| compound | symmetry | method | remark | result |
|---|---|---|---|---|
| Pb3V4O3F19 | Cc | ML-r2SCAN+U | - | average electron effective mass 21.2 m0 |
| amorphous boron-selenium-sulfur (31 at.% B, 31 at.% Se and 38 at.% S) | - | ML-r2SCAN | a learned potential made the glass | ε<sub>s</sub> 5.79 |
| a-Hf<sub>17.4</sub>Si<sub>7.7</sub>Nb<sub>7.1</sub>O<sub>67.8</sub> | - | ML-r2SCAN+rVV10 | a learned potential made the glass | ρ 6.38 g/cc |
| Mg<sub>3</sub>Ru<sub>2</sub>O<sub>9</sub> | P-1, triclinic | ML-r2SCAN | - | bulk modulus B 91 GPa |
| amorphous Sb38Al14Ge8Te40 | - | an ML model of a learned potential | - | ρ 5.53 g/cc |
| MgF<sub>2</sub>(100) (rutile structure)–Pd(001) interface | - | ML-r2SCAN+rVV10 with HSE06 band edges | - | n-type SBH 3.10 eV |
| ZrSi<sub>2</sub> deposited on Ge(110) | - | ML-r2SCAN | - | interfacial energy γ 0.68 J m-2 |
| amorphous Zn54Zr38Al8 oxide | - | ML-r2SCAN+rVV10 | a learned potential made the glass | ρ 5.34 g/cc |